## Al4As2Se3 (Fdd2)
ML-r2SCAN+rVV10 results
bulk modulus: 50.5 GPa

## Pt (111) [Fm3̄m] on RbLaS₂ (101̄4) [R3̄m], fit 2
ML-r2SCAN+rVV10 results
remark: this method failed a lab check
work of separation: 1.43 J/m²

## RbGeCl3 (P21/m), neutral Rb vacancy, Rb-rich
ML-r2SCAN+rVV10 results
formation energy: 5.16 eV

## amorphous Be₀.₈Pr₀.₂O₁.₁ gate dielectric on GaN
ML-r2SCAN with hybrid band edges results
remark: a learned potential made the glass; this method failed a lab check; 4f levels left out
electron barrier: 2.29 eV

## TiSn3O8 (P21/c)
ML-HSE06 results
estimated band gap: 3.84 eV

## amorphous Al86Y8B6
ML-r2SCAN results
remark: a learned potential made the glass
density: 3.59 g/cm³

## ML ZrNCl on a Ga (010) electrode
ML-r2SCAN+rVV10 with HSE06 band edges results
remark: this method failed a lab check
electron barrier: 0.23 eV

## Ga₂BaAs₂ (P2₁/c)
ML-r2SCAN results
bulk modulus: 43.8 GPa

## Ni₈SiP₂ (Immm)
ML-r2SCAN+rVV10 results
estimated band gap: 0.00 eV

## Au₅AgSe₃ (P6₃/mcm)
ML-HSE06 results
estimated band gap: 0.00 eV

## Ga₁₂SrO₁₉ magnetoplumbite, (202̄1)-oriented surface
ML-r2SCAN results
surface energy: 1.68 J/m2

## Ti8Zn2Ga9Co6Au3 (I-4m2), (100) surface
ML-RPBE results
adsorption energy of H by RPBE: -0.66 eV

## PbSn₃B (Pm3̄m)
ML-r2SCAN, quasi-harmonic to first order results
mean linear thermal expansion at 300 K by r2SCAN: 16.2 10⁻⁶/K

## Co₉Fe₈Y₂ (P6₃/mmc), (202̄1)-oriented surface
ML-LDA results
work function: 4.28 eV

## non-crystalline Si₀.₈₆Al₀.₁Zn₀.₀₄O₁.₉₁
ML-r2SCAN+rVV10 results
remark: a learned potential made the glass
formation energy: -2.94 eV/atom

## Ba3PtHf2O9 (P-3m1), neutral Ba vacancy, Ba-rich
ML-r2SCAN+U results
formation energy: 8.52 eV